# Properties predicted by machine learning for real and hypothetical materials (not first-principles results)

Calculations on crystalline W3Al on amorphous ZrO2 with ML-DFT-r2SCAN (remark: a learned potential made the glass) yield a work per unit area to separate the interface without relaxation of 3.10 J m-2.

With ML-DFT-r2SCAN, we obtain for the Ta3V/a-HfSiO4 interface (remark: a learned potential made the glass) a work per unit area to separate the interface without relaxation of 2.37 J m-2.

With ML-DFT-r2SCAN, we obtain for Sb3Sc on amorphous SiO2 (remark: a learned potential made the glass) a work per unit area to separate the interface without relaxation of 0.46 J m-2.

Calculations on the crystalline NbIrC2/a-Al2O3 interface with ML-DFT-r2SCAN (remark: a learned potential made the glass) yield a work per unit area to separate the interface without relaxation of 1.18 J m-2.

With ML-DFT-r2SCAN, we obtain for the Ir3Ag/a-HfO2 interface, interfacial oxygen 7 nm⁻² (remark: a learned potential made the glass) a work per unit area to separate the interface without relaxation of 2.28 J m-2.

Calculations on the LuMn/a-Al2O3 interface with ML-DFT-r2SCAN (remark: a learned potential made the glass) yield a work per unit area to separate the interface without relaxation of 3.30 J m-2.

With ML-DFT-r2SCAN, we obtain for Ba3Zr on amorphous HfSiO4 (remark: a learned potential made the glass) a work per unit area to separate the interface without relaxation of 2.65 J m-2.

With ML-DFT-r2SCAN, we obtain for the crystalline Pt3Ti/a-HfSiO4 interface, interfacial oxygen 4.5 nm⁻² (remark: a learned potential made the glass) a work per unit area to separate the interface without relaxation of 2.17 J m-2.

Calculations on the Ni3Au/a-Al2O3 interface, interfacial oxygen 7 nm⁻² with ML-DFT-r2SCAN (remark: a learned potential made the glass) yield a work per unit area to separate the interface without relaxation of 1.95 J m-2.

With ML-DFT-r2SCAN, we obtain for the crystalline Ta3YN4/a-SiO2 interface (remark: a learned potential made the glass) a work per unit area to separate the interface without relaxation of 1.11 J m-2.

Calculations on InW on amorphous SiO2 with ML-DFT-r2SCAN (remark: a learned potential made the glass) yield a work per unit area to separate the interface without relaxation of 0.07 J m-2.

With ML-DFT-r2SCAN, we obtain for the largely disordered Zn3Ir/a-ZrO2 interface, interfacial oxygen 4.5 nm⁻² (remark: a learned potential made the glass) a work per unit area to separate the interface without relaxation of 3.07 J m-2.

With ML-DFT-r2SCAN, we obtain for the Sr3Ru/a-HfSiO4 interface (remark: a learned potential made the glass) a work per unit area to separate the interface without relaxation of 2.39 J m-2.

Calculations on the crystalline AgMo/a-ZrO2 interface, interfacial oxygen 2 nm⁻² with ML-DFT-r2SCAN (remark: a learned potential made the glass) yield a work per unit area to separate the interface without relaxation of 2.17 J m-2.

With ML-DFT-r2SCAN, we obtain for crystalline TaWN2 on amorphous ZrO2 with 4.5 O/nm² between them (remark: a learned potential made the glass) a work per unit area to separate the interface without relaxation of 4.54 J m-2.

With ML-DFT-r2SCAN, we obtain for the CoIn/a-SiO2 interface (remark: a learned potential made the glass) a work per unit area to separate the interface without relaxation of 0.04 J m-2.